# Neural-network predictions for real and hypothetical materials

## triclinic C11H11ClN2O2S (P-1)
ML-r2SCAN+rVV10 results
electron band mass: 7.1 m₀

## orthorhombic As3 K5 Sn1 (Ibam)
ML-r2SCAN+rVV10 results
electron band mass: 0.28 m₀

## triclinic C10H12ClNO3S (P-1)
ML-r2SCAN+rVV10 results
electron band mass: 7.4 m₀

## Li2CuSiF8 (Cmmm)
ML-r2SCAN results
electron band mass: 20.6 m₀